Estimated by a model fitted to DFT

{"compound": "NbRh3(110) [Pm-3m] with a Cu(100) [Fm-3m] overlayer", "method": "ML-estimated r2SCAN+rVV10", "work of separation [J m-2]": 3.5}